compound & symmetry & method & total infrared intensity [km/mol] \\
\hline
Sr2HgHfS5 & Cmc21 & ML-r2SCAN & 4231 \\
orthorhombic NbAgCs$_{2}$S$_{4}$ & Fddd & ML-r2SCAN+rVV10 and r2SCAN & 1227 \\
tetragonal Al$_{2}$HgTe$_{4}$ & I$\bar{4}$ & ML-r2SCAN+rVV10 and r2SCAN & 1706 \\
Sr5Sc6Ti6O20 & P-1 & ML-r2SCAN+U and HSE06 & 34990 \\
triclinic Cu$_{2}$Na$_{2}$Ge$_{4}$O$_{11}$ & P$\bar{1}$ & ML-r2SCAN and HSE06 & 10077 \\
monoclinic Ni$_{3}$V$_{2}$O$_{8}$ (nickel orthovanadate) & P2$_{1}$/c & ML-PBEsol+U & 9237 \\
monoclinic ZnBaSb$_{2}$O$_{5}$ & P2$_{1}$/c & ML-r2SCAN and HSE06 & 5618 \\
triclinic CoSb$_{2}$O$_{3}$Cl$_{2}$ & P$\bar{1}$ & ML-r2SCAN+U+rVV10 and HSE06 & 4344 \\